Estimated by a model fitted to DFT

Si3N4 (silicon nitride) (space group P6_3/m), Ba_i migration, β-phase, 2+ charge state
functional: estimated r2SCAN
migration barrier: 0.23 eV

rutile stannic oxide, nitrogen dopant on an oxygen site paired with a calcium dopant on a tin site (NO–CaSn)
functional: ML-predicted HSE06
binding energy (positive if they attract) (between neutral defects): 1.64 eV